{"formula": "Ga1 La2 Ru3 Si4", "sg": "P-4m2, tetragonal", "xc": "ML-r2SCAN", "optical reflectivity R at 450 nm [%]": 44.7}
{"formula": "SrCu3Sb2", "sg": "C2/m", "xc": "ML-r2SCAN", "ρ × λ (worst axis) [×10⁻¹⁶ Ω m²]": 66}
{"formula": "Nb1 Ni3 Se4", "sg": "P-43m, cubic", "xc": "ML-r2SCAN", "solar absorptance at zero transmittance [%]": 65.4}
{"formula": "Ca1 N1 Na1", "sg": "P4/nmm, tetragonal", "xc": "ML-r2SCAN", "net magnetization [μ_B/atom]": 0.000}
{"formula": "Cl1 O3 Rb1 W1", "sg": "P21/m, monoclinic", "xc": "ML-r2SCAN", "zero-point vibrational energy [meV/atom]": 55.8}
{"formula": "Sr2ScZrO6", "sg": "C2/m", "xc": "ML-r2SCAN", "ρ × λ (worst axis) [×10⁻¹⁶ Ω m²]": 36.1}
{"formula": "Bi1 Ca13 Pd8 Ti2", "sg": "C2/m, monoclinic", "xc": "ML-r2SCAN", "interband ε2 at 1 eV": 31.5}
{"formula": "TiMnVZnC2", "sg": "P63/mmc", "xc": "ML-r2SCAN", "average volume per atom [Å³/atom]": 11.1}
{"formula": "Ag4 Sr5 Zn1", "sg": "P4/mmm, tetragonal", "xc": "ML-r2SCAN", "ρ × λ (worst axis) [×10⁻¹⁶ Ω m²]": 14.7}
{"formula": "Ba4 F16 Na2 Zn3", "sg": "Cm, monoclinic", "xc": "ML-r²SCAN shifted to the HSE06 gap", "limiting efficiency of a 0.5-micrometre-thick solar cell based on the direct absorption spectrum [%]": 0.0}
{"formula": "Cl10 Hg1 I1 Pr2 Tl2", "sg": "P-1, triclinic", "xc": "ML-r²SCAN with spin–orbit coupling", "remark": "4f levels left out", "r²SCAN energy gap with spin-orbit interaction [eV]": 1.38}
{"formula": "I4/mmm Mn2Au(001) on R-3 CaSnO3(0001)", "xc": "ML-r²SCAN+rVV10 with HSE06 band edges", "remark": "this method failed a lab check", "EF − Ev at the interface [eV]": 4.75}